# Approximate values from a learned model for known or invented materials

Calculations on the 4H-SiC/a-Si₀.₈Sr₀.₂O₁.₈ interface with ML-r²SCAN with hybrid band edges (remark: a learned potential made the glass; this method failed a lab check) yield a conduction-band offset ΔE_c (insulator minus the semiconductor) of 2.42 eV.
Calculations on the (010) surface of C8H6O4 (P21/c) with ML-DFT-r2SCAN yield an ionization energy of 5.83 eV.
With ML-r²SCAN+rVV10 with HSE06 band edges, we obtain for F-43m HfPdSn(100) on Fm-3m MnO(100) a valence band offset (film relative to the substrate) of 1.40 eV.
Calculations on Sc4O7 (P-1) with ML-r²SCANh yield an ε_s of 18.5.
With ML-r²SCAN+rVV10, we obtain for the (013) SnTi₂O₅ surface (Pm) an ionization energy of 5.78 eV.
With ML-DFT-r2SCAN, we obtain for Y5GeSe4 (I4/m) an electron-phonon resistivity at 300 K of 24.7 micro-ohm cm.
With ML-HSE06 + spin-orbit coupling, we obtain for a GaAs/AlAs₁₋ₓPₓ (x = 0.5) heterostructure, coherently strained to (001)-oriented GaSb (remark: this method failed a lab check) a valence band offset (first layer relative to the second layer) of 0.61 eV.
With ML-r²SCAN with hybrid band edges, we obtain for the Si/a-TbBO₃ interface (remark: a learned potential made the glass; this method failed a lab check; 4f levels left out) a conduction-band offset ΔE_c (insulator minus the semiconductor) of 2.29 eV.